1. RbCa2O6 (space group C2/m, No. 12): ML-r2SCAN meta-GGA elastic modulus c13 31 GPa
2. SrLa4Se8 (space group I4/mmm, No. 139): ML-r2SCAN meta-GGA intensity reflection coefficient at 633 nm 16.2 %
3. CaPtAu3 (space group P6_3/mmc, No. 194): ML-r2SCAN meta-GGA absorptive part of the interband relative permittivity at 2 eV 16.8
4. Mn2CoGe (space group F-43m): ML-r2SCAN meta-GGA RMS Fermi velocity 3.21 ×10⁵ m/s